Estimates for ideal, clean interfaces

Crystal	Theory	Remark	Work of separation [J m⁻²]
V3Sn (100) (Pm-3n) covered by Cr3C2 (001) (Pnma)	ML-estimated r2SCAN+rVV10	-	4.61
K-terminated KMgF3 (001) covered by Ca (001)	ML-estimated r2SCAN+rVV10	this method failed a lab check: a work of adhesion's change between two substrates	0.22
Fe(110) on HfGeO4(112) (scheelite structure)	ML-estimated r2SCAN+rVV10	this method failed a lab check: a work of adhesion's change between two substrates	2.31
Fm-3m Au(111) on Pnma YCuS2(100)	ML-estimated r2SCAN+rVV10	this method failed a lab check: work of separation	0.83
BaAg2 (121) (Imma) covered by Ti2GaC (0001) (P63/mmc)	ML-estimated r2SCAN+rVV10	-	2.2
Fm-3m ScN(100) on Fd-3m Si(100)	ML-estimated r2SCAN+rVV10	-	1.24
YPtSb (100) (F-43m) covered by NiGe (001) (Pnma)	ML-estimated r2SCAN+rVV10	this method failed a lab check: work of separation	1.96
MoN (10−11) covered by Hf (0001)	ML-estimated r2SCAN+rVV10	this method has passed no lab check, and failed one on pairs that react	4.68